# Learned estimates of DFT results for real and hypothetical materials

We ran ML-r2SCAN+rVV10 on Pm-3m ScPt3(100) on I-42d CuInSe2(101) and found that its minimum distance across the interface d_min is 2.45 Å.
When P4_2/nmc ZrO2(100) on a P4_2/mnm PdO2(100) substrate is calculated with ML-r2SCAN+rVV10, the minimum distance across the interface d_min is 1.93 Å.
When Cmcm CaAg(010) on P63/mmc LaSeF(10-10) is calculated with ML-r2SCAN+rVV10, the minimum distance across the interface d_min is 2.26 Å.
We ran ML-r2SCAN+rVV10 on I4/mmm HfH2(101) on a P2_1/c TaON(100) substrate, fit 2 and found that its minimum distance across the interface d_min is 2.00 Å.
When P6_3/mcm Hf5Si3(10-10) on a Fm-3m TiC(100) substrate is calculated with ML-r2SCAN+rVV10, the minimum distance across the interface d_min is 2.17 Å.
When Fm-3m CdO(100) on a Pna2_1 BeSiN2(010) substrate is calculated with ML-r2SCAN+rVV10, the minimum distance across the interface d_min is 1.68 Å.
When I-42d CuPN2(101) on a P-3m1 SrMg2Sb2(10-11) substrate is calculated with ML-r2SCAN+rVV10, the minimum distance across the interface d_min is 2.06 Å.
When Fd-3m LaRh2(110) on a R-3m Cs2O(10-14) substrate is calculated with ML-r2SCAN+rVV10, the minimum distance across the interface d_min is 2.00 Å.
When P6_3/mcm Ti5Si3(10-10) on a Fm-3m Cu(110) substrate, fit 2 is calculated with ML-r2SCAN+rVV10, the minimum distance across the interface d_min is 2.31 Å.
We ran ML-r2SCAN+rVV10 on Fm-3m ZrB12(100) on a R-3m NaInSe2(10-11) substrate and found that its minimum distance across the interface d_min is 2.09 Å.
We ran ML-r2SCAN+rVV10 on P2_1/c Pb2O3(100) on an Imma Zn2SnO4(001) [spinel (100)] substrate and found that its minimum distance across the interface d_min is 1.99 Å.
We ran ML-r2SCAN+rVV10 on P4/nmm LaOF(001) on an Im-3m W(110) substrate and found that its minimum distance across the interface d_min is 2.05 Å.